crystal & symmetry & functional & mean sound speed [km/s] \\
\hline
tetragonal Au4Zn3 & No. 139 & ML-r2SCAN meta-GGA & 1.37 \\
orthorhombic Ni5Pd4 & No. 71 & ML-r2SCAN meta-GGA & 2.93 \\
LaPN2 & C2/c & ML-r2SCAN meta-GGA & 2.83 \\
monoclinic Y8Zn2In & No. 12 & ML-r2SCAN meta-GGA & 2.40 \\